| compound | symmetry | method | optical reflectivity at photon energies below E_g |
|---|---|---|---|
| LaMn3Ga4O12 | Im-3 | ML-DFT-HSE06 | 0.135 |
| AlRhF6 | Fm-3m | ML-DFT-r2SCAN | 0.0493 |
| Mg2CdO3 | Cc, No. 9 | ML-DFT-r2SCAN | 0.091 |
| gadolinium oxyselenide | P-3m1, No. 164 | ML-DFT-HSE06 | 0.150 |
| HgAg(SeO3)2 | C2/c, No. 15 | ML-r2SCAN and HSE06 | 0.116 |
| Cu2MnTe2 | P2/c, No. 13 | ML-DFT-HSE06 | 0.293 |
| RaZn2V2O8 | P-3 | ML-DFT-HSE06 | 0.075 |
| NaSr2ReN4 | P21/m | ML-DFT-HSE06 | 0.123 |
| GaWMoO6 | Pc, No. 7 | ML-DFT-HSE06 | 0.178 |
| ZnAg2F6 | P-1, No. 2 | ML-r2SCAN+rVV10 and HSE06 | 0.082 |
| HfSi23O48 | C2/m, No. 12 | ML-DFT-r2SCAN | 0.0511 |
| LiFe3O2Cl6 | P-3m1, No. 164 | ML-DFT-HSE06 | 0.113 |
| CeOSe | P4/nmm, No. 129 | ML-DFT-r2SCAN | 0.394 |
| ordered K0.75Li0.25IrSe2 | P-1, No. 2 | ML-DFT-HSE06 | 0.225 |
| NaTlGa2Te3 | C2/m, No. 12 | ML-r2SCAN and r2SCAN+rVV10 | 0.261 |
| RaCaO2 | Pnma | ML-DFT-HSE06 | 0.099 |